| compound | symmetry | functional | electronic part of the relative permittivity (ε_el) |
|---|---|---|---|
| Ca₂MnBe₃PoTe₅ | P4̄, no. 81 | ML-r²SCAN and r²SCAN+rVV10 | 7.52 |
| Mg2Zn3SeO4 | Cmc21 | ML-r2SCAN | 4.02 |
| C6H8FeN4O3 | P-1 | ML-r2SCAN | 3.13 |
| TiAl₄SiO₁₀ | P2₁/m, no. 11 | ML-PBEsol+U | 3.44 |
| RbAgTe | I4/mmm, no. 139 | ML-r2SCAN | 5.51 |
| cobalt orthogermanate | Pnma, no. 62 | ML-HSE06 | 3.75 |
| BeI2 | Pna21 | ML-r2SCAN | 3.83 |
| CaMg₃CN₄ | I4₁/a, no. 88 | ML-HSE06 | 4.01 |